Learned estimates of DFT results for known or invented materials

[ML-r²SCAN] AlF7Ge (space group P2_1/m, no. 11): estimated minimum direct band gap = 6.17 eV
[ML-r²SCAN] IrO6SrTi (space group P312, no. 149), at 300 K: κL = 3.7 W/m·K
[ML-r²SCAN] SiTe4Zn2 (space group I-42m, no. 121): magnetic moment per atom = 0.000 Bohr magnetons per atom
[ML-r²SCAN] AlMnO3 (space group P-31m, no. 162): estimated change in the smallest direct energy gap per unit volumetric strain = -0.17 eV
[ML-r²SCAN] CdAl4As4S (space group R3m), at 300 K: median relaxation time τ of the heat carriers = 34.4 ps
[ML-r2SCAN+rVV10] As3CdLa8Te4 (space group R-3m, no. 166): reflectivity at 633 nm = 18.4 %
[ML-r²SCAN] BaGe2In2 (space group I4/mmm, no. 139): energy of cohesion = 3.30 eV atom⁻¹
[ML-r2SCAN+U] NiP2B7 (space group C2): m*_DOS,h = 1.89 m₀
[ML-r2SCAN+U] AcCoO4Sr (space group I4mm, no. 107): bulk modulus (K) = 153 GPa
[ML-r²SCAN] Ca4GeSc (space group C2/c, no. 15): interband imaginary permittivity ε″ at 1.5 eV = 16.7
[ML-r²SCAN] Ba2CaO8V2 (space group R-3m, no. 166): effective hole mass parallel to the ab plane = 3.2 m₀
[ML-r2SCAN+U shifted to the HSE06 gap] LaO6SrWZn (space group I-4, no. 82): optical anisotropy Δn (589 nm) = 0.106
[ML-r²SCAN] Al3Ga3Ir5Os5Si4 (space group Amm2, no. 38): g(EF) = 0.196 per eV per atom
[ML-r²SCAN] Rb2KPuO4 (space group I-4): me*[001] = 18.2 m₀
[ML-r²SCAN] BaCuAg2 (space group Pnma): lowest plasmon energy ħω_pl = 7.4 eV
[ML-r²SCAN] B2CaGa2O7 (space group R32, no. 155): max. energy harvesting FoM = 3.46 GPa
[ML-r²SCAN] CaPuSi2O7 (space group P-1): cell volume per atom = 13.0 Å³/atom
[ML-r²SCAN] NiP4TiW2 (space group P-3m1, no. 164): longitudinal sound velocity = 6.34 km/s
[ML-r²SCAN] Au8La2Ni (space group P4/mmm, no. 123): ωp,max = 4.26 eV
[ML-r²SCAN] Cd2Hg2MgSe5 (space group R3m, no. 160): r²SCAN energy gap without spin-orbit interaction = 0.41 eV
[ML-r²SCAN] Ba4GaO12PdRhTi (space group P3m1, no. 156): N(EF) including spin-orbit coupling = 0.263 per eV per atom
[ML-r²SCAN] Pd4Sb4Ti3 (space group I-42m, no. 121): mass per unit volume = 7.47 g/cc
[ML-r²SCAN] Ca2Al2O5 (space group P21/c): longitudinal sound velocity = 7.71 km/s
[ML-r2SCAN shifted to the HSE06 gap] CaGd4Al2Te2H2N4 (space group P-421m): double refraction at long wavelengths = 0.087